Formula, Symmetry, Method, Bulk modulus [GPa]
Nd3AgGe4As2Se13, No. 4, ML-r²SCAN, 31.5